Values estimated by a neural network for possibly hypothetical materials

| Compound | Space group | Case | Functional | Result |
|---|---|---|---|---|
| Mg2CdS3 | Fdd2 | (100) surface | ML-r²SCAN | position of filled surface states above the valence band edge 0.167 eV |
| Gd₃InO₆ | Cmc2₁, no. 36 | - | ML-r2SCAN and HSE06 | hydrostatic piezoelectric strain coefficient (magnitude) 1.11 pC/N |
| Ca₄H₄N₄O | Ima2, no. 46 | - | ML-r2SCAN+rVV10 | energy difference between the first and second conduction bands 0.40 eV |
| Mo₄V₃ | R3̄m, no. 166 | - | ML-r²SCAN | atomization energy per atom 5.31 eV per atom |
| Hf₃Zr₂Mn₆Fe₄C₅ | P4/nmm, no. 129 | - | ML-r²SCAN | Im ε_inter at ħω = 1.5 eV 25.6 |
| CaH2 | Pnma | at 300 K | ML-r²SCAN | CV per unit volume 1.83 MJ/(m³ K) |
| Ca₃Pu₆Se₈S₄ | P2₁, no. 4 | - | ML-r2SCAN+rVV10 | spin polarization ratio at the Fermi level 100 % |
| Mn₂TcSbO₄F₆ | P1̄, no. 2 | - | ML-r²SCAN | αe 21.8 Å³ per formula unit |